amorphous As46Sr41La13 oxide / ML-HSE (remark: a learned potential made the glass) / predicted Eg including tail states: 4.81 eV
Ca2VO4 (I4/mmm, tetragonal), Vac_Ca migration, ion charge: 2, path: the easiest / ML-r2SCAN+U on a learned potential's paths / diffusion energy barrier: 1.18 eV
amorphous Co57Ta17Zr17Sn9 / ML-r²SCAN (remark: a learned potential made the glass; the modulus is about 15% above a fully relaxed glass's) / modulus of elasticity: 125 GPa
C (P63/mmc, hexagonal), dilute W impurity / ML-r2SCAN+rVV10 / heat of solution with respect to the pure elemental solute: 4.81 eV
ZnP2O6 (C2/c, monoclinic), absolute temperature 300 K / ML-r²SCAN / lattice thermal conductivity κ_pure of isotopically pure material: 3.9 W m⁻¹ K⁻¹
amorphous Si11Sb11Se73Te5 / ML-r2SCAN+D3 (remark: a learned potential made the glass) / formation energy: -0.13 eV per atom
Sc3Ag4GeTe8 (Pbcn, orthorhombic) / ML-r2SCAN+rVV10 / E_f: -0.68 eV per atom
NaTl2InP2Br14 (Pnna) / ML-r2SCAN+rVV10 / me*: 1.77 mₑ